Within ML-r2SCAN+U, Ir₂Zn₂Mn₃LaF₁₉ [P2₁/c] (temp. 300 K) is found to have a lattice thermal conductivity κ_pure of isotopically pure material of 1.60 W m-1 K-1.
MnBaO₂ [Pna2₁] (temp. 300 K) was studied in ML-r²SCAN, where its lattice thermal conductivity κ_pure of isotopically pure material equals 2.15 W m-1 K-1.
Within ML-r²SCAN, Li2BeSiO4 [Pc] is found to have an isotopically pure average lattice thermal conductivity at 300 K (r2SCAN, BTE) of 28.5 W m-1 K-1.
Within ML-r²SCAN, BiLi₂Na₂KO₄ [C2/m] (temperature: 300) is found to have an isotopically pure average lattice thermal conductivity at 300 K (r2SCAN, BTE) of 2.00 W m-1 K-1.
Within ML-r²SCAN, Ta3Mn4As3SN12 [P-4] (at 300 K) is found to have a lattice thermal conductivity κ_pure of isotopically pure material of 11.4 W m-1 K-1.
Hg₃Cd₂Sc₁₀Se₁₂O₈ [P2₁/c] was studied in ML-r2SCAN+rVV10, where its isotopically pure average lattice thermal conductivity at 300 K (r2SCAN, BTE) equals 1.26 W m-1 K-1.
Within ML-r²SCAN, ZrGe₂O₆ [Pnnm] (temperature: 300) is found to have an isotopically pure average lattice thermal conductivity at 300 K (r2SCAN, BTE) of 11.9 W m-1 K-1.
CuGa₇Si₉O₃₀ [Pnc2] (temp. 300 K) was studied in ML-r²SCAN, where its lattice thermal conductivity κ_pure of isotopically pure material equals 5.6 W m-1 K-1.